compound  method  remark  effective work function [eV]
SrAl on an a-HfO₂ substrate  ML-r2SCAN meta-GGA  a learned potential made the glass; this method failed a lab check  3.24
Au3Tl on amorphous SiO2  ML-r2SCAN meta-GGA  a learned potential made the glass; this method failed a lab check  4.04
largely disordered SrTi on an a-ZrO₂ substrate  ML-r2SCAN meta-GGA  a learned potential made the glass; this method failed a lab check  3.52
PdTi on an a-SiO₂ substrate  ML-r2SCAN meta-GGA  a learned potential made the glass; this method failed a lab check  4.10
AuGa on an a-HfO₂ substrate  ML-r2SCAN meta-GGA  a learned potential made the glass; this method failed a lab check  4.02
largely disordered La on an a-HfSiO₄ substrate, with 7 O/nm² at the interface  ML-r2SCAN meta-GGA  a learned potential made the glass; this method failed a lab check  3.57
crystalline MoSnC₂ on an a-ZrO₂ substrate  ML-r2SCAN meta-GGA  a learned potential made the glass; this method failed a lab check  4.16
crystalline V₃Ta on an a-Al₂O₃ substrate, with 2 O/nm² at the interface  ML-r2SCAN meta-GGA  a learned potential made the glass; this method failed a lab check  3.90
V₃Ir on an a-ZrO₂ substrate, with 2 O/nm² at the interface  ML-r2SCAN meta-GGA  a learned potential made the glass; this method failed a lab check  4.04
Y₃Ir on an a-HfSiO₄ substrate  ML-r2SCAN meta-GGA  a learned potential made the glass; this method failed a lab check  3.72
largely disordered IrSc on an a-SiO₂ substrate  ML-r2SCAN meta-GGA  a learned potential made the glass; this method failed a lab check  3.48
crystalline Ni₃Pt on an a-Al₂O₃ substrate, with 7 O/nm² at the interface  ML-r2SCAN meta-GGA  a learned potential made the glass; this method failed a lab check  6.40
crystalline Ti₃HfN₄ on an a-HfO₂ substrate, with 4.5 O/nm² at the interface  ML-r2SCAN meta-GGA  a learned potential made the glass; this method failed a lab check  4.80
crystalline Ir₃W on an a-Al₂O₃ substrate, with 2 O/nm² at the interface  ML-r2SCAN meta-GGA  a learned potential made the glass; this method failed a lab check  5.20
crystalline NbZrN₂ on an a-HfSiO₄ substrate, with 7 O/nm² at the interface  ML-r2SCAN meta-GGA  a learned potential made the glass; this method failed a lab check  4.97
largely disordered Sc₃V on an a-HfO₂ substrate, with 7 O/nm² at the interface  ML-r2SCAN meta-GGA  a learned potential made the glass; this method failed a lab check  3.38
Ni₃Lu on an a-SiO₂ substrate  ML-r2SCAN meta-GGA  a learned potential made the glass; this method failed a lab check  3.82
Os₃Pt on an a-Al₂O₃ substrate  ML-r2SCAN meta-GGA  a learned potential made the glass; this method failed a lab check  4.88
BaHf on an a-SiO₂ substrate  ML-r2SCAN meta-GGA  a learned potential made the glass; this method failed a lab check  2.79
CrNb on an a-Al₂O₃ substrate  ML-r2SCAN meta-GGA  a learned potential made the glass; this method failed a lab check  3.85
CdMn on an a-HfO₂ substrate  ML-r2SCAN meta-GGA  a learned potential made the glass; this method failed a lab check  3.78
crystalline Cu₃Ta on an a-HfSiO₄ substrate, with 4.5 O/nm² at the interface  ML-r2SCAN meta-GGA  a learned potential made the glass; this method failed a lab check  4.78
Pb₃Ta on an a-ZrO₂ substrate, with 2 O/nm² at the interface  ML-r2SCAN meta-GGA  a learned potential made the glass; this method failed a lab check  4.16
crystalline MoNb on an a-Al₂O₃ substrate  ML-r2SCAN meta-GGA  a learned potential made the glass; this method failed a lab check  4.11